Surrogate-model predictions

ferroelectric orthorhombic HfO2, Li_Hf-Y_Hf / estimated HSE06 / pair binding energy ((Li_Hf–Y_Hf)^{0} formed from Li_Hf^{+1} + Y_Hf^{-1}, positive means attraction) 1.01 eV